# Output of a DFT surrogate

When Sr2CaAl2P4 (space group C2/m) is calculated with ML-r²SCAN, the highest LO phonon frequency at Γ is 469 cm⁻¹.